Estimated by a model fitted to DFT

film of HfSiS (001) (P4/nmm) on V6Si5 (010) (Ibam) / estimated r2SCAN+rVV10 / work per unit area to separate the interface into two free surfaces 1.2 J m⁻²
I4/mmm Pa(110) on P6/mmm LaGa2(10-11) / estimated r2SCAN+rVV10 / work per unit area to separate the interface into two free surfaces 2.5 J m⁻²
P63/mmc Ti2GaN(0001) on C2/m Ga2O3(100) / estimated r2SCAN+rVV10 (remark: this method failed a lab check: work of separation) / work per unit area to separate the interface into two free surfaces 2.6 J m⁻²
Fm-3m Ca(111) on Fm-3m SrTe(100) / estimated r2SCAN+rVV10 (remark: this method failed a lab check: work of separation) / work per unit area to separate the interface into two free surfaces 0.6 J m⁻²
film of Sc5Ge3 (0001) (P63/mcm) on Pm (0001) (P63/mmc) / estimated r2SCAN+rVV10 / work per unit area to separate the interface into two free surfaces 2.4 J m⁻²
film of PdGe (111) (Pnma) on Y2C (0001) (R-3m) / estimated r2SCAN+rVV10 / work per unit area to separate the interface into two free surfaces 3 J m⁻²
film of Ti2InN (0001) (P63/mmc) on Ag2ZnSnS4 (103) (I-42m) / estimated r2SCAN+rVV10 (remark: this method failed a lab check: work of separation) / work per unit area to separate the interface into two free surfaces 3.9 J m⁻²
film of Ti2AlN (0001) (P63/mmc) on YRh2 (110) (Fd-3m) / estimated r2SCAN+rVV10 / work per unit area to separate the interface into two free surfaces 4.6 J m⁻²